Estimated by a model fitted to DFT

Compound & Space group & System & Method & Remark & Result \\
\hline
zinc-blende GaP & - & Be on Ga's site next to Cd on Ga's site & ML-HSE06 & - & binding energy when E_F lies at the valence band's top -0.29 eV \\
polar orthorhombic HfO2 & - & La on the Hf sublattice and the I-on-O substitution on neighbouring sites & ML-predicted HSE06 & shallow levels aren't counted & +4/+2 ionization level above the VBM 0.75 eV \\
Cu2O & Pn-3m & complex of a Na_Cu substitution and a H interstitial & ML-estimated HSE06 & - & stabilization energy of the pair in Na_Cu(0) + H_i(+1) → Na_Cu–H_i(+1) 0.43 eV \\
cubic Y2O3 & Ia-3 & Ge replacing an Y atom next to substitutional In on the Y sublattice & ML-estimated HSE06 & - & E_B (neutral) 0.21 eV \\
zinc-blende CdTe & - & mobile interstitial He with charge 0 & estimated r2SCAN & - & rate-limiting migration barrier 0.55 eV \\
β-Ga2O3 & - & Re_Ga-V_O pair & estimated HSE06 & - & pair binding energy at total charge +3 -0.67 eV \\
zinc-blende InP & F-43m & Nb on the In sublattice as a nearest neighbour of one Be atom in place of a host In atom & surrogate HSE06 & - & reaction energy gain for Be_In(-1) + Nb_In(0) → Be_In–Nb_In(-1) 0.03 eV \\
wurtzite GaN & P63mc & Ge on the Ga site next to Mo replacing a Ga atom & estimated HSE06 & shallow levels aren't counted & E(+3/+2) − E_VBM 1.07 eV \\
alpha-SnO & P4/nmm & nearest-neighbor pair of substitutional N on the O sublattice and a N_O substitution & surrogate HSE06 & - & binding energy of the -1 complex 0.22 eV \\
silicon & - & single Mn interstitial as a nearest neighbour of S at a site normally held by Si & estimated HSE06 & shallow levels aren't counted & (+1/0) level measured from the valence band maximum 1.03 eV \\
rhombohedral perovskite LaAlO3 & - & Ga_La-Mg_La pair & estimated HSE06 & - & complex binding energy for total charge 0 0.36 eV \\
wurtzite AlN & - & nearest-neighbor pair of P substituting for N and Ga at an Al site & surrogate HSE06 & shallow levels aren't counted & transition level below conduction band (+1/0) 4.68 eV \\
4H-SiC & - & Be_C substitution paired with a Fe atom at an interstitial site & ML-predicted HSE06 & - & binding energy (positive if they attract) (Fermi level at the valence band's top) 1.88 eV \\
corundum (Al2O3) & - & C in place of one Al atom paired with interstitial K & ML-estimated HSE06 & shallow levels aren't counted & -1/-2 level, VBM-referenced 5.63 eV \\
InGaZnO4 & P2/m & nearest-neighbor pair of substitutional titanium on the gallium sublattice and beryllium substituting for indium, an ordered alloy & ML-estimated HSE06 & - & binding energy (positive if they attract) (Fermi level at the conduction band's bottom) 0.46 eV \\
zinc-blende BAs & - & Mo atom at an interstitial site in the +1 charge state & ML-predicted r2SCAN & - & migration barrier 2.54 eV \\
ZnTe & F-43m & complex of a C atom occupying a Te site and N substituting for Te & ML-predicted HSE06 & - & binding energy when E_F lies at the conduction band's bottom -0.51 eV \\
bulk hexagonal BN & - & substitutional W on the B sublattice beside Sn replacing a B atom & ML-HSE06 & - & charge-neutral pair binding energy 2.09 eV \\
wurtzite BeO & - & complex of As substituting for O and an interstitial C atom at nearest-neighbour separation & surrogate HSE06 & - & binding energy, neutral complex from neutral partners 3.14 eV \\
monoclinic ZrO2 & - & In on the Zr site paired with a Cr atom at an interstitial site & estimated HSE06 & - & complex binding energy for total charge +1 0.77 eV \\
alpha-quartz SiO2 & - & nearest-neighbour configuration of one P atom in place of a host Si atom and a single Fe interstitial & surrogate HSE06 & - & neutral complex dissociation energy 1.28 eV \\
tetragonal SrTiO3 & I4/mcm & complex of germanium replacing a strontium atom and silicon replacing a strontium atom & ML-predicted HSE06 & - & binding energy (positive if they attract) (Ge_Sr(-2) + Si_Sr(0) → Ge_Sr–Si_Sr(-2)) 0.57 eV \\
bixbyite In2O3 & - & nearest-neighbour pair of C occupying one In site and Sn occupying one In site & surrogate HSE06 & shallow levels aren't counted & position of the +3/+2 level above the VBM 0.15 eV \\
SnO2 & P42/mnm & S(O) diffusing via V(O) carrying total charge 0, rutile & estimated r2SCAN & - & migration enthalpy 2.97 eV \\
HfSiO4 & I41/amd & Hf vacancy paired with the Al_Si substitutional defect at nearest-neighbour distance & ML-HSE06 & shallow levels aren't counted & thermodynamic charge transition level (-4/-5) from the valence band 2.83 eV \\
TiO2 & - & Mn(i)^+2, anatase & ML-HSE06 & - & activation energy for migration 0.91 eV \\
zinc-blende GaAs & F-43m & Nb occupying one Ga site as a nearest neighbour of Hf occupying one Ga site & ML-HSE06 & - & binding energy (positive if they attract) (between neutral defects) 0.17 eV \\
β-Si3N4 & - & K_i interstitial beside an O atom occupying a N site & ML-predicted HSE06 & - & neutral complex dissociation energy 3.16 eV \\
WSe2 & P63/mmc & interstitial Au atom in charge state +1, bulk 2H & ML-predicted r2SCAN & - & activation energy for migration 0.73 eV \\
HfZrO4 & Pc & Ge on Zr's site next to Mg on Hf's site, an ordered alloy & ML-estimated HSE06 & - & binding energy associated with Ge_Zr(0) + Mg_Hf(+1) → Ge_Zr–Mg_Hf(+1) 0.85 eV \\
alpha-quartz GeO2 & P3121 & interstitial F atom as a nearest neighbour of Sr substituting for Ge & ML-predicted HSE06 & shallow levels aren't counted & transition level above valence band (0/-1) 1.85 eV \\
orthorhombic Si2N2O & - & nearest-neighbour pair of Ca on the Si sublattice and the Zn_Si substitutional defect & ML-HSE06 & - & charge-conserving binding energy for Ca_Si(-1) + Zn_Si(-2) → Ca_Si–Zn_Si(-3) -0.72 eV \\